# Surrogate-model predictions for real and hypothetical materials (not first-principles results)

Calculations on BeAl$_{2}$GeAs$_{4}$ (I$\bar{4}$2m) with ML-r²SCAN yield a lattice contribution to the thermal conductivity at 300 K (directional average, single isotope per element, r2SCAN + BTE) of 55 W/(m·K). With ML-r²SCAN+rVV10, we obtain for a hexagonal Co(0001)/tetragonal AlInAs$_{2}$(001) [zincblende (100)] junction (remark: this method failed a lab check) a work of interfacial separation of 1.75 J/m². With ML-r²SCAN+rVV10, we obtain for amorphous Si61Sr39 oxide (remark: a learned potential made the glass) a density (d) of 3.33 g/cc. With ML-r²SCAN, we obtain for a Ti$_{3}$Ta gate on a-ZrO$_{2}$ (remark: a learned potential made the glass) an unrelaxed work of separation of 4.53 J/m². With ML-r²SCAN+rVV10 with HSE06 band edges, we obtain for α-Al(110) on orthorhombic Zn$_{2}$SnO$_{4}$(001) [spinel (100)] (remark: this method failed a lab check) an n-type SBH of -0.12 eV. Calculations on a rhombohedral ZnPtF$_{6}$(01$\bar{1}$2)/orthorhombic Al$_{2}$TiO$_{5}$(010) junction with ML-r²SCAN+rVV10 (remark: this method failed a lab check) yield a work of interfacial separation of 0.81 J/m². With ML-r²SCAN+U, we obtain for KPrBiNb$_{3}$O$_{11}$ (P23) a shear elastic modulus of 47.6 GPa. Calculations on a (1 0 2)-oriented Mn$_{4}$NbFe$_{2}$Pd$_{15}$ surface (P4/mmm) with ML-r²SCAN yield a ΔE_CO* (r2SCAN) of -1.63 eV.